Within ML-HSE06 hybrid DFT, ordered RbSr0.25Ca0.75H6Pt in P1, No. 1 is found to have a predicted smallest direct band-gap energy E_g,dir of 3.45 eV.
MoInH2Cl3 in P1, No. 1 was studied in ML-HSE06 hybrid DFT, where its predicted smallest direct band-gap energy E_g,dir equals 2.81 eV.
Within ML-r2SCAN+U, MnRaP2O7 in P-1, No. 2 is found to have a predicted smallest direct band-gap energy E_g,dir of 4.35 eV.
Within ML-r2SCAN meta-GGA, Fe3H3Se2O4 in P-1, No. 2 is found to have a predicted smallest direct band-gap energy E_g,dir of 0.61 eV.
Within ML-r2SCAN meta-GGA, Au3RbGeS4 in C2/c, No. 15 is found to have a predicted smallest direct band-gap energy E_g,dir of 1.91 eV.
NpLiN2 in I41/amd, No. 141 was studied in ML-r2SCAN meta-GGA, where its predicted smallest direct band-gap energy E_g,dir equals 0.56 eV.
Within ML-r2SCAN meta-GGA, Zn3LiO6 in C2/m, No. 12 is found to have a predicted smallest direct band-gap energy E_g,dir of 0.60 eV.
Within ML-r2SCAN+rVV10, C14H16N4O3 in P-1 is found to have a predicted smallest direct band-gap energy E_g,dir of 2.42 eV.
Within ML-r2SCAN meta-GGA, Eu2BN2Cl in I4/mmm is found to have a predicted smallest direct band-gap energy E_g,dir of 0.33 eV.
InLaBa3Sb4 in Pmn21, No. 31 was studied in ML-r2SCAN meta-GGA, where its predicted smallest direct band-gap energy E_g,dir equals 0.54 eV.
CdTeO2F2 in I41md, No. 109 was studied in ML-r2SCANh, where its predicted smallest direct band-gap energy E_g,dir equals 4.86 eV.
Pb2BeMgP4 in I-4, No. 82 was studied in ML-r2SCAN+rVV10, where its predicted smallest direct band-gap energy E_g,dir equals 0.74 eV.
Within ML-r2SCAN0, AgY7Rb2F24 in P-1, No. 2 is found to have a predicted smallest direct band-gap energy E_g,dir of 7.53 eV.
ScMg2AsN4 in P1, No. 1 was studied in ML-r2SCAN meta-GGA, where its predicted smallest direct band-gap energy E_g,dir equals 2.96 eV.
Mn8Ac2Ba2O13 in P1, No. 1 was studied in ML-HSE06 hybrid DFT, where its predicted smallest direct band-gap energy E_g,dir equals 2.43 eV.
Tl2MnGeCl6 in R-3 was studied in ML-r2SCAN+U+rVV10, where its predicted smallest direct band-gap energy E_g,dir equals 3.18 eV.
Si3B3Sb7S27 in P21, No. 4 was studied in ML-r2SCAN+rVV10, where its predicted smallest direct band-gap energy E_g,dir equals 1.94 eV.
Within ML-HSE06 hybrid DFT, Sr2Nb2O7 in C2/m is found to have a predicted smallest direct band-gap energy E_g,dir of 5.97 eV.
CuNa2RbO2 in I4mm, No. 107 was studied in ML-r2SCAN meta-GGA, where its predicted smallest direct band-gap energy E_g,dir equals 2.21 eV.
ThLa5Se2O13Cl5 in P-1, No. 2 was studied in ML-r2SCAN+rVV10, where its predicted smallest direct band-gap energy E_g,dir equals 4.23 eV.
In2TbKBr6 in C2, No. 5 was studied in ML-HSE06 hybrid DFT (remark: 4f levels left out), where its predicted smallest direct band-gap energy E_g,dir equals 3.93 eV.
C12Na9F3N2Ti in P-1, No. 2 was studied in ML-HSE06 hybrid DFT, where its predicted smallest direct band-gap energy E_g,dir equals 2.37 eV.
Within ML-r2SCAN meta-GGA, Y3AsS6 in Cmc21, No. 36 is found to have a predicted smallest direct band-gap energy E_g,dir of 1.94 eV.
Ti2NbV2NO14 in C2 was studied in ML-r2SCAN meta-GGA, where its predicted smallest direct band-gap energy E_g,dir equals 2.46 eV.
SnYCsO3 in Cmcm, No. 63 was studied in ML-r2SCAN+U, where its predicted smallest direct band-gap energy E_g,dir equals 2.59 eV.
Within ML-r2SCAN meta-GGA, W2Ca4Na2O11 in Amm2, No. 38 is found to have a predicted smallest direct band-gap energy E_g,dir of 3.52 eV.
Within ML-HSE06 hybrid DFT, Cs3NO4 in Pnma, No. 62 is found to have a predicted smallest direct band-gap energy E_g,dir of 5.21 eV.
Within ML-GW (G0W0 from r2SCAN), Al2OC2N4 in P21/m, No. 11 is found to have a predicted smallest direct band-gap energy E_g,dir of 5.88 eV.
Within ML-HSE06 hybrid DFT, C8H12I2Se in C2/c, No. 15 is found to have a predicted smallest direct band-gap energy E_g,dir of 2.96 eV.
Ba3SiBr2 in Fddd was studied in ML-r2SCAN+rVV10, where its predicted smallest direct band-gap energy E_g,dir equals 0.32 eV.
Bi2Sr2Ba2Se in I4/mmm, No. 139 was studied in ML-r2SCAN+rVV10, where its predicted smallest direct band-gap energy E_g,dir equals 0.82 eV.
Within ML-r2SCAN+rVV10, C12H17NO4Cr in P21, No. 4 is found to have a predicted smallest direct band-gap energy E_g,dir of 3.30 eV.